# Machine-learning estimates for real and hypothetical materials (not first-principles results)

Cs3Hf2As5Se18 [Cc]; ML-r2SCAN+rVV10; hole mass: 3.4 m_e
triclinic Br3 Ni8 O21 S6 Ta1 [P-1]; ML-r2SCAN+U; hole mass: 7.3 m_e
triclinic C18H20Cu2I2Cl2O4S2 [P-1]; ML-r2SCAN+rVV10; hole mass: 12.5 m_e
UTl7V2Cl19 [C2/c]; ML-r2SCAN+U+rVV10; hole mass: 5.9 m_e
CeSn3O8 [Immm]; ML-r2SCAN+rVV10, without spin-orbit coupling, averaged at 300 K, over all directions; mean hole mass: 1.81 mₑ
Cs4Hf3O14 [C2/c]; ML-r2SCAN+rVV10; hole mass: 6.7 m_e
triclinic Br1 F23 La17 O4 [P1]; ML-r2SCAN+rVV10; hole mass: 3.5 m_e
C6H10O2S [Pnma]; ML-r2SCAN+rVV10; hole mass: 6.8 m_e